ML-r2SCAN meta-GGA predicts that BiSn2Ni23Mn3P3 (P-1) has an E_coh per atom of 4.46 eV atom⁻¹. ML-r2SCAN meta-GGA gives Zn6Fe2La3 (I4/mmm) an E_coh per atom of 2.88 eV atom⁻¹. ML-r2SCAN meta-GGA predicts that GdCu5 (P6/mmm) has an E_coh per atom of 4.07 eV atom⁻¹. ML-r2SCAN meta-GGA predicts that Nb4Be2O7 (I4/mmm) has an E_coh per atom of 6.63 eV atom⁻¹. ML-r2SCAN+rVV10 gives SiAlO4 (C2/m) an E_coh per atom of 6.18 eV atom⁻¹. ML-r2SCAN+rVV10 gives CrGa3S6 (Cmc2_1) an E_coh per atom of 3.94 eV atom⁻¹. ML-r2SCAN+rVV10 gives Be2SrB (Cmmm) an E_coh per atom of 3.86 eV atom⁻¹. ML-r2SCAN meta-GGA predicts that Sr2Co12Si7 (P-6) has an E_coh per atom of 4.73 eV atom⁻¹.